None of the values below was calculated or measured; each is a machine-learned estimate of what the named method would yield. Some random noise has been added.

In this work, the relaxed separation work for the interface between Rh(111) and HfO2(001) (tetragonal zirconia structure) containing B at a dose of 1.2e15 cm^-2 (remark: this method failed a lab check: a work of adhesion's change between two substrates) at the surrogate r2SCAN+rVV10 level is 2.22 J/m2.
Estimated interface segregation energy (referenced to the dopant inside the semiconductor, negative if the best interface site attracts it) for Ir on Si(001) with the Na interstitial at the interface (remark: an idealized interface) (surrogate r2SCAN): -1.9 eV.
Modelling a layer of Bi(0001) on a substrate of ζ-Fe2N-type Mo2C(111) with H impurities at 1.3e15 cm⁻² sandwiched between them (remark: not checked against measurements) with surrogate r2SCAN, one finds that the relaxed film-substrate work of separation is 0.4 J/m2.
In the case of the nearest-neighbour pair of Zr on a host lattice site and Ca substituting for Ge in Ge (Fd-3m), the defect-pair binding energy (all species neutral, positive for attraction) from surrogate HSE06 is 2.1 eV.
The value we adopt for the surrogate HSE06 defect binding energy (pair and separate parts all uncharged, positive means bound) of silicon with the Mn interstitial sitting right next to vanadium at an interstitial site is about 1.48 eV.
Using surrogate r2SCAN+rVV10, we find that the relaxed separation energy per unit area for the CoAl(110)/C54-type TiSi2(001) junction incorporating a sheet density of 1.1e15 N atoms per cm² (remark: this method has passed no lab check, and failed one on pairs that react) is 2.3 J/m².
Turning to an interstitial Pd atom held at the vacancy-centred B2V cluster in Si, the surrogate HSE06 interstitial binding energy (relative to the existing neutral cluster and a distant neutral interstitial, positive if bound) amounts to 3.6 eV.
The surrogate r2SCAN value of the interface segregation energy (referenced to the dopant inside the semiconductor, negative if the best interface site attracts it) for substitutional N at the interface that Si(110) forms with CoSi2 (remark: an idealized interface) is -1.49 eV.
In the surrogate HSE06 description of B substituting for Si in the first coordination shell of vanadium at an interstitial site in 4H-SiC, the pair dissociation energy (energy needed to split the neutral pair into isolated neutral defects) is 3.8 eV.
Going by surrogate HSE06, the interstitial trapping energy for the complex formed when the W_i defect joins a cluster of one S substituted next to a vacancy in silicon (remark: all defects neutral) should be 2.39 eV.
The surrogate r2SCAN+rVV10 functional places the relaxed work of separation (impurity left on the energetically preferred surface) for Cd(0001) bonded to LiTaO3(11-20) (lithium niobate structure) with Cr at a dose of 1.1e15 cm^-2 in between (remark: this method failed a lab check: a work of adhesion's change between two substrates) at 1.2 J/m².
Density functional theory with surrogate HSE06 puts the complex binding energy (sum of the two neutral formation energies minus that of the neutral pair) for the nearest-neighbour pair of In at a site normally held by B and an interstitial Hf atom in cubic BN at 0.3 eV.
